## ThMg3Al9Co9Ni2 in I-4
ML-DFT-r2SCAN results
hyperbolic bandwidth: 0.000 eV